Estimated by a model fitted to DFT

compound & space group & system & method & remark & result \\
\hline
carbon & Fd-3m & interstitial nickel diffusion, diamond-cubic, +1 charge state & ML-HSE06 & - & migration barrier 0.92 eV \\
HfZrO4 & Pc & P on Zr's site next to W on Hf's site, an ordered alloy & surrogate HSE06 & shallow levels aren't counted & transition level ε(-5/-6) measured from the VBM 5.41 eV \\
cuprite dicopper oxide & - & tantalum-for-copper substitution next to a vacant oxygen site (Ta(Cu)–Va(O)) & ML-predicted HSE06 & shallow levels aren't counted & transition level ε(+1/0) measured from the VBM 1.58 eV \\
monoclinic ZrO2 & P21/c & Be on Zr's site next to Sc on Zr's site & ML-estimated HSE06 & shallow levels aren't counted & transition level ε(0/-1) measured from the VBM 1.09 eV \\
quartz (silicon dioxide) & P3_221 & iodine-for-oxygen substitution next to an interstitial fluorine atom (I(O)–F(i)) & ML-HSE06 & - & Eb (isolated defects minus complex) for I(O)[+1] + F(i)[+1] ⇌ (I(O)–F(i))[+2] 1.94 eV \\
2H-MoS2 & P63/mmc & Hf on Mo's site next to Ti on Mo's site & ML-estimated HSE06 & - & Eb (isolated defects minus complex) for Hf(Mo)[-1] + Ti(Mo)[-1] ⇌ (Hf(Mo)–Ti(Mo))[-2] -0.05 eV \\
zinc telluride & - & interstitial arsenic diffusion, neutral & estimated r2SCAN & - & migration barrier 0.39 eV \\
monoclinic hafnium dioxide & - & iodine-for-oxygen substitution next to an iodine-for-oxygen substitution (I(O)–I(O)) & ML-predicted HSE06 & shallow levels aren't counted & transition level ε(+2/0) measured from the VBM 4.72 eV \\
4H-carborundum & - & antimony-for-silicon substitution next to a titanium-for-carbon substitution (Sb(Si)–Ti(C)) & ML-predicted HSE06 & - & Eb (isolated defects minus complex) for n-type limit, EF = Ec 1.05 eV \\
gallia & C2/m & interstitial argon diffusion, β-phase, +2 charge state & surrogate HSE06 & - & migration barrier 1.01 eV \\
elemental silicon & - & interstitial vanadium atom next to an interstitial vanadium atom & estimated HSE06 & - & Eb (isolated defects minus complex) for EF = Ev + Eg/2 0.85 eV \\
titanium disilicide & Fddd & titanium-vacancy-assisted migration of titanium-site arsenic, C54 & estimated r2SCAN & - & migration barrier 3.73 eV \\
rutile GeO2 & P42/mnm & La on Ge's site next to Sb on Ge's site & surrogate HSE06 & - & Eb (isolated defects minus complex) for La(Ge)[-1] + Sb(Ge)[+1] ⇌ (La(Ge)–Sb(Ge))[0] 0.41 eV \\
zinc(II) selenide & - & carbon-for-zinc substitution next to a vacant selenium site (C(Zn)–Va(Se)) & surrogate HSE06 & shallow levels aren't counted & transition level ε(+4/+2) measured from the VBM 0.23 eV \\
cassiterite (stannic oxide) & - & indium-for-tin substitution next to a magnesium-for-tin substitution (In(Sn)–Mg(Sn)) & ML-HSE06 & - & Eb (isolated defects minus complex) for In(Sn)[-1] + Mg(Sn)[0] ⇌ (In(Sn)–Mg(Sn))[-1] 0.55 eV \\
theta-aluminium oxide & - & tellurium-for-oxygen substitution next to an yttrium-for-aluminum substitution (Te(O)–Y(Al)) & ML-HSE06 & - & Eb (isolated defects minus complex) for Te(O)[+1] + Y(Al)[0] ⇌ (Te(O)–Y(Al))[+1] 0.55 eV \\